| crystal | space group | case | functional | remark | result |
|---|---|---|---|---|---|
| titanium ditelluride (0001) (P-3m1)/magnesium germanium nitride (100) (Pna2_1) | - | - | ML-r2SCAN+rVV10 with HSE06 band edges | this method failed a lab check | barrier height ΦBn 2.5 eV |
| LaRu2Ge2 | Amm2 | (010) surface | ML-r²SCAN | - | work function φ 3.3 eV |
| Ge | No. 4 | interstitial hydrogen (H(i)) | an ML model of the study of a defect (r2SCAN, against HSE06's band edges) | further charges may be stable | E_form (mid-gap Fermi level, growth conditions favoring the defect) 1.9 eV |
| GaSnSe2(310) slab | No. 140 | - | ML-r²SCAN | - | E_surf 0.1 J m-2 |